Estimates, from a fitted model

Columns: ML-estimated energy of formation [eV atom⁻¹]; ML-estimated Vickers hardness [GPa]; ML-estimated Debye temperature [K]; ML-estimated bulk modulus [GPa]; ML-estimated Young's modulus [gigapascals]
Mn2AlO4Cl | -2.37 7.1 448 82 110
W₂S₃ | -0.73 7.5 310 124 172
Tm₅Ir₂ | -0.74 3.32 179 83 71
I4/mmm Pd₂Ge | -0.53 2.96 255 158 120
CoAg₂SnS₄ | -0.40 2.19 229 55 52
NbGaCuWO8 | -2.16 8.6 441 170 169
terbium ruthenate (Tb₂Ru₂O₇) | -2.50 14.5 475 197 220
ErSeCl | -2.31 2.01 197 31.2 46.4
sodium orthovanadate (Na₃VO₄) | -2.31 2.76 427 47.4 61
arsenic pentaselenide (As₂Se₅) | -0.08 0.476 159 13.6 24.8
Fm-3m Rb2SiCl6 | -1.85 0.94 170 13.1 16.2
molybdenum monocarbide (MoC) (P-6m2) | -0.21 23.1 784 357 567
GaClO | -1.89 3.17 280 31.6 53
Na₁₀AlMo₂Br₃O₁₁ | -2.11 1.94 310 34.6 47.8
Cmc2₁ Cu₂S₂.₉₄Te₀.₀₆ | -0.21 2.55 291 58 58
K₂W₃C₂O₁₃ | -2.03 4.06 298 52 73